Predictions of a model fitted to DFT for known or invented materials (not calculations).

Compound & Functional & Remark & Work of separation (WoS) [J/m^2] \\
\hline
Pnma Sr3SiO(100) on C2/m BiS2(10-1) & ML-r2SCAN+rVV10 & this method failed a lab check & 1.9 \\